Estimates, from a fitted model

compound | ML-estimated heat of formation [eV/atom]
LiHSF8, -2.1
Mn₇GeO₁₂, -2.0
NaRhCl₄ (P6̄, No. 174), -1.2
GdN₂, -1.0
PrN₂, -1.0
BaO₆, -0.8
Ge₃O₉Pr₄, -2.9
La₂AuF₉, -3.3
Sm₃Zr₂Br₃O₇, -3.5
SmTe₂, -1.4
TlCu₁.₆₈Fe₀.₃₂Se₂ (I4/mmm, No. 139), -0.28
KDy2IBr6, -2.0
NaAlMoSe₄, -0.9
In₄Ag₆S₉, -0.45
Ba₂Ho₃Al₃Ag₄O₁₃, -2.7
Yb3Si4, -0.67
Sr₄MgSi₂Ag₁₈O₁₈, -1.3
LaMg₁₃, -0.05
HoTcCl₇, -1.6
NiN3, 0.50
Zr₃As₂S₉, -1.2
CoBi, 0.10
SN2, 0.67
KCuBr₄, -1.0